- tetragonal Pd4S(001)/cubic Mg3NF3(100) contact: ML-r2SCAN+rVV10 with HSE06 band edges (remark: this method failed a lab check) Schottky barrier to the conduction band 3.00 eV